Values estimated by a neural network for materials that may not exist (not first-principles results).

CsBa2Cl6F [C2/c] / ML-r2SCAN / mean linear thermal expansion at 300 K: 27.8 ppm/K
NaHg2O2Cl [P6_222] / ML-r2SCAN / shear modulus: 12.4 GPa
Th3Ti4N8(221) surface [C2/m] / ML-r2SCAN / work function: 2.33 eV
Hf2NbMg2 [P4/mbm] / ML-r2SCAN / plasma frequency: 3.35 eV
Ga on InAlP2(110) / ML-r2SCAN / interface energy: 0.48 J/m²
RaSr5O6 [C2/m], (111) surface, from the bulk band edges / ML-HSE06 / ionization energy: 4.05 eV
La4RhPt(100) surface [P2_1/m] / ML-r2SCAN / surface energy: 0.70 J/m2
amorphous Fe24Co55Zr21 / ML-r2SCAN (remark: a learned potential made the glass) / formation energy: -0.04 eV/atom
ordered Ba1.5Ca0.5Si [Ibam], La_Ca / ML-r2SCAN with HSE06 band edges (remark: further charges may be stable) / transition level above valence band (+1/0): 0.32 eV
Pt(111)/antifluorite-structured Na2O(111) / ML-r2SCAN+rVV10 with HSE06 band edges / electron barrier: 2.66 eV
Ag2InGaS4 [I-4], Ag vacancy / ML-DD-RSH-CAM (remark: further charges may be stable) / transition level above valence band (0/-1): 0.13 eV
amorphous Al68Hf16La11Sr5 oxide / ML-r2SCAN (remark: a learned potential made the glass) / static dielectric constant: 12.2
Ca3Al2Ge3 [Cmcm] / ML-r2SCAN / predicted band gap: 0.00 eV
Ba3In(LaO3)3 [R-3], 300 K / ML-r2SCAN / isotopically pure lattice thermal conductivity: 1.47 W/(m K)
Ga3PSSe2(101) surface [Cm] / ML-r2SCAN+rVV10 / surface energy: 0.70 J/m2
cubic ZnSe(110) on a tetragonal GeO2(100) substrate, lattice match 2 / ML-r2SCAN+rVV10 with HSE06 band edges / valence offset (film less substrate): 3.10 eV